Approximate values from a learned model for possibly hypothetical materials (not simulated directly):

formula, space group, system, theory, result
triclinic C12H8ClPO5Se, P-1, -, ML-r2SCAN+rVV10, hole effective mass 6.4 m₀
tetragonal F3GaRb, P4/nmm, -, ML-r2SCAN, hole effective mass 1.90 m₀
cubic AgAsBr6Fr2, Fm-3m, -, ML-r2SCAN+rVV10, hole effective mass 0.37 m₀
triclinic CeF6Rb2, P-1, -, ML-r2SCAN, hole effective mass 15.7 m₀
monoclinic Ba3Ge2Na5Te11Y, C2/m, -, ML-r2SCAN+rVV10, hole effective mass 0.83 m₀
NOCl, Pna21, -, ML-r2SCAN+rVV10, hole effective mass 4.6 m₀
triclinic Cs7KS8Si2, P-1, -, ML-r2SCAN, hole effective mass 12.6 m₀
monoclinic B2CdEr2F29In5, P21, -, ML-r2SCAN, hole effective mass 25.7 m₀
tetragonal ordered AgCl0.5Br0.5, I-42d, -, ML-r2SCAN+rVV10, hole effective mass 1.73 m₀
monoclinic Ca4Zn[Y4O6(OH)6](CO3)2, C2/m, -, ML-r2SCAN+rVV10, hole effective mass 6.6 m₀
monoclinic CdCl5KMg, C2/c, -, ML-r2SCAN+rVV10, hole effective mass 4.8 m₀
monoclinic Ba15S18SeSn3, C2/m, -, ML-r2SCAN+rVV10, hole effective mass 7.2 m₀
orthorhombic CaO4Tl2, Pnma, -, ML-r2SCAN, hole effective mass 2.25 m₀
orthorhombic AlBiNi2O6, Pca21, -, ML-r2SCAN+U, hole effective mass 7.5 m₀
monoclinic Lu2O10SiTi3Zn, C2/m, -, ML-r2SCAN, hole effective mass 9.2 m₀
monoclinic BrCsF2Tl2, P21/m, -, ML-r2SCAN+rVV10, hole effective mass 1.91 m₀
triclinic Li12O17W5, P-1, -, ML-r2SCAN+U, hole effective mass 4.9 m₀
monoclinic Mo2O5Sn, C2/c, -, ML-r2SCAN+rVV10, hole effective mass 3.04 m₀
monoclinic RbSb, P21/c, -, ML-r2SCAN+rVV10, hole effective mass 1.78 m₀
trigonal AgCuF6Ga, P-31c, -, ML-r2SCAN, hole effective mass 6.9 m₀
K2Rb4MgBr8, P21/c, -, ML-r2SCAN+rVV10, hole effective mass 10.2 m₀
orthorhombic MgS5SnSr2, Cmc21, -, ML-r2SCAN, hole effective mass 1.65 m₀
cubic Ca2CoNiO4, P213, -, ML-r2SCAN, hole effective mass 11.7 m₀
monoclinic Na2Ni2O6Te, Pm, -, ML-r2SCAN+U, hole effective mass 9.3 m₀
triclinic C5H11CuNO7Se, P-1, -, ML-r2SCAN+rVV10, hole effective mass 18.6 m₀
monoclinic As2BaSe4, Cc, -, ML-r2SCAN+rVV10, hole effective mass 1.65 m₀
tetragonal calcium sulfate, I41/amd, -, ML-r2SCAN, hole effective mass 4.1 m₀
orthorhombic O5S2Sn2Sr3, Pmmn, -, "ML-r2SCAN+rVV10, averaged at 300 K", ⟨mh*⟩ 1.19 m₀
Ca5TeS4, I4/mmm, carriers: holes, "ML-HSE06 with spin-orbit coupling where it matters, averaged at 300 K, over all directions", average effective mass of holes with the HSE06 hybrid functional 0.64 m₀
tetragonal Al2MgN4Sn, I-42m, -, "ML-HSE06 with spin-orbit coupling where it matters, averaged at 300 K, over all directions", average effective mass of holes with the HSE06 hybrid functional 1.41 m₀
cubic AcRbSe4Ti, P213, -, ML-r2SCAN+rVV10, hole effective mass 1.47 m₀
K3Tl2Sn4Te4Pb2, P21/c, -, ML-r2SCAN, hole effective mass 0.55 m₀